Surrogate-model predictions

| Compound | Space group | System | Functional | Migration barrier [eV] |
|---|---|---|---|---|
| rock-salt titanium monocarbide | Fm-3m, no. 225 | vacancy-mediated tantalum diffusion on the carbon sublattice | ML-r²SCAN | 5.13 |
| diamond-cubic carbon | Fd-3m, no. 227 | Be_i migration, q = +2 | ML-predicted r²SCAN | 1.3 |
| bixbyite yttria | Ia-3, no. 206 | vacancy-mediated lithium diffusion on the yttrium sublattice, q = -5 | ML-predicted HSE | 1.89 |
| rhombohedral lithium tantalate | R3c, no. 161 | Pt_i migration, q = +2 | estimated r²SCAN | 2.14 |
| bulk 2H-tungsten diselenide | P6_3/mmc, no. 194 | Ni_i migration, q = +2 | ML-predicted HSE | 1.15 |
| AlN | P63mc | Cd migration by the vacancy mechanism, wurtzite, on Al's site, paired with a vacancy of Al, charge -4 | ML-estimated r²SCAN | 2.43 |
| Al2O3 | R-3c | Fe migration by the vacancy mechanism, corundum, on Al's site, paired with a vacancy of Al, charge -1 | ML-estimated r²SCAN | 2.68 |
| fcc rhodium metal | Fm-3m, no. 225 | vacancy-mediated chromium diffusion on the rhodium sublattice | surrogate r²SCAN | 1.67 |
| ordered zinc-blende SiGe | F-43m, no. 216 | Lu_i migration, q = +1 | ML-estimated r²SCAN | 1.82 |
| 4H-silicon carbide | P6_3mc, no. 186 | vacancy-mediated bismuth diffusion on the silicon sublattice, q = 0 | ML-estimated r²SCAN | 5.28 |
| rhombohedral yttrium oxyfluoride | R-3m, no. 166 | Bi_i migration, q = +1 | ML-HSE | 1.51 |
| ordered ferroelectric HZO | Pc, no. 7 | As_i migration, q = +1 | ML-predicted r²SCAN | 1.13 |
| wurtzite beryllia | P6_3mc, no. 186 | Pt_i migration, q = +2 | ML-estimated r²SCAN | 1.54 |
| rutile stannic oxide | P4_2/mnm, no. 136 | Mn_i migration, q = 0 | surrogate r²SCAN | 0.31 |
| polar orthorhombic hafnia | Pca2_1, no. 29 | vacancy-mediated nickel diffusion on the hafnium sublattice, q = +2 | estimated r²SCAN | 2.8 |
| rock-salt titanium mononitride | Fm-3m, no. 225 | vacancy-mediated lithium diffusion on the nitrogen sublattice | estimated r²SCAN | 3.27 |
| anatase titania | I4_1/amd, no. 141 | Ta_i migration, q = +5 | ML-estimated HSE | 2.38 |
| cuprite copper(I) oxide | Pn-3m, no. 224 | Sb_i migration, q = +3 | estimated r²SCAN | 1.07 |
| zinc-blende gallium(III) phosphide | F-43m, no. 216 | As_i migration, q = 0 | surrogate r²SCAN | 0.57 |
| zinc-blende indium(III) phosphide | F-43m, no. 216 | He_i migration, q = 0 | ML-predicted r²SCAN | 0.78 |
| zinc-blende ZnTe | F-43m, no. 216 | vacancy-mediated tin diffusion on the zinc sublattice, q = 0 | ML-estimated HSE | 1.55 |
| Si2N2O | Cmc21 | Ru migration by the interstitial mechanism, orthorhombic, charge +2 | estimated r²SCAN | 0.87 |
| rock-salt magnesia | Fm-3m, no. 225 | Mn_i migration, q = +3 | ML-predicted r²SCAN | 0.96 |
| Si3N4 | P63/m | In migration by the interstitial mechanism, β-phase, charge +3 | ML-estimated r²SCAN | 0.17 |
| tetragonal stannous oxide | P4/nmm, no. 129 | Ti_i migration, q = +3 | ML-r²SCAN | 0.95 |
| tetragonal zirconium dioxide | P4_2/nmc, no. 137 | Be_i migration, q = +2 | ML-r²SCAN | 1.05 |
| orthorhombic yttrium trifluoride | Pnma, no. 62 | vacancy-mediated arsenic diffusion on the fluorine sublattice, q = -1 | surrogate r²SCAN | 1.54 |
| zinc-blende ZnS | F-43m, no. 216 | Be_i migration, q = +2 | ML-predicted HSE | 0.85 |
| GeO2 | P42/mnm | Mn migration by the interstitial mechanism, rutile, charge +4 | estimated HSE | 1.52 |
| bixbyite scandia | Ia-3, no. 206 | F_i migration, q = -1 | surrogate r²SCAN | 1.62 |
| zircon-type ZrSiO4 | I4_1/amd, no. 141 | S_i migration, q = -2 | estimated r²SCAN | 0.43 |
| zinc-blende gallium antimonide | F-43m, no. 216 | vacancy-mediated cadmium diffusion on the gallium sublattice, q = -4 | surrogate r²SCAN | 1.98 |